Surrogate-model predictions

Co2Si(101) [Pnma]/C(110) [Fd-3m]; surrogate r2SCAN+rVV10 (remark: this method failed a lab check: work of separation); work per unit area to separate the interface into two free surfaces: 4.9 J/m^2
P42/mnm ZnF2(110) on I4/mmm Rb2CaH4(001); surrogate r2SCAN+rVV10; work per unit area to separate the interface into two free surfaces: 0.4 J/m^2
NaI(110) [Fm-3m]/BeO2H2(001) [P2_12_12_1]; surrogate r2SCAN+rVV10; work per unit area to separate the interface into two free surfaces: 0.4 J/m^2
SnO(001) [P4/nmm]/Ba3SiO5(110) [I4/mcm]; surrogate r2SCAN+rVV10; work per unit area to separate the interface into two free surfaces: 0.5 J/m^2
Ni3Si(110) [Pm-3m]/Ti6O(0001) [P-31c]; surrogate r2SCAN+rVV10; work per unit area to separate the interface into two free surfaces: 5.4 J/m^2
MnSb(10-10) [P6_3/mmc]/VTc(111) [Pm-3m]; surrogate r2SCAN+rVV10; work per unit area to separate the interface into two free surfaces: 3.2 J/m^2
Pnma GeS(100) on Cmc21 Ag5SbS4(110); surrogate r2SCAN+rVV10; work per unit area to separate the interface into two free surfaces: 0.3 J/m^2
Ag2ZnSnS4(001) [I-42m]/ZnAl2Se4(100) [I-4]; surrogate r2SCAN+rVV10; work per unit area to separate the interface into two free surfaces: 0.4 J/m^2
Ti5Si4(100) [P4_12_12]/Sm2O2S(0001) [P-3m1]; surrogate r2SCAN+rVV10 (remark: this method failed a lab check: work of separation); work per unit area to separate the interface into two free surfaces: 2.2 J/m^2
P-3m1 Mg3Nb6O11(10-10) on R-3m LaCuO2(01-12); surrogate r2SCAN+rVV10; work per unit area to separate the interface into two free surfaces: 1.9 J/m^2
P63/mmc Nd(0001) on I4/mmm MoSi2(001); surrogate r2SCAN+rVV10; work per unit area to separate the interface into two free surfaces: 3.4 J/m^2
PaN(111) [Fm-3m]/PtIn2(111) [Fm-3m]; surrogate r2SCAN+rVV10; work per unit area to separate the interface into two free surfaces: 2.5 J/m^2
P6/mmm YCu5(10-10) on R-3m KNdS2(0001); surrogate r2SCAN+rVV10 (remark: this method failed a lab check: work of separation); work per unit area to separate the interface into two free surfaces: 0.6 J/m^2
R-3m RbTbSe2(11-20) on P-3m1 HfS2(0001); surrogate r2SCAN+rVV10; work per unit area to separate the interface into two free surfaces: 0.4 J/m^2
Ti2AlN(0001) [P6_3/mmc]/MoO2(001) [P4_2/mnm]; surrogate r2SCAN+rVV10; work per unit area to separate the interface into two free surfaces: 4.3 J/m^2
Ni(001) coating on N-terminated Ta2N(11−21) (ε-Fe2N structure); surrogate r2SCAN+rVV10 (remark: this method has passed no lab check, and failed one on pairs that react); reversible work per unit area to separate the interface into two free surfaces: 3.5 J/m^2